Estimated by a model fitted to DFT

ML-r²SCAN+rVV10 gives P63/mmc Ti(10-10) on Fm-3m Co2MnGe(100) a work of separation of 5.12 J/m².
ML-r²SCAN+rVV10 gives the 3C-Ag(110)/cubic MgAg(100) interface a work of separation of 2.09 J/m².
ML-r²SCAN+rVV10 gives the body-centered cubic Li(100)/cubic ZrMo<sub>2</sub>(100) interface a work of separation of 2.21 J/m².
ML-r²SCAN+rVV10 predicts that the tetragonal WB(001)/trigonal Ti<sub>2</sub>O(0001) interface has a work of separation of 5.5 J/m².